Machine-learning estimates, not calculations

ML-r2SCAN+rVV10 gives cubic BaF$_2$ (110) on top of orthorhombic BaPdS$_2$ (110) a separation work of 0.62 J/m².

ML-r2SCAN+rVV10 gives orthorhombic Cu$_2$GeTe$_3$ (010) on top of rock-salt NiO (100) (remark: this method failed a lab check: work of separation) a separation work of 0.68 J/m².

ML-r2SCAN+rVV10 predicts that P-6m2 WN(10-12) on P63/mmc Zr2InN(0001) has a separation work of 4.47 J/m².

ML-r2SCAN+rVV10 gives tetragonal CuAl$_2$ (110) on top of rhombohedral Ni$_3$Se$_2$ (10$\bar{1}$1) a separation work of 1.77 J/m².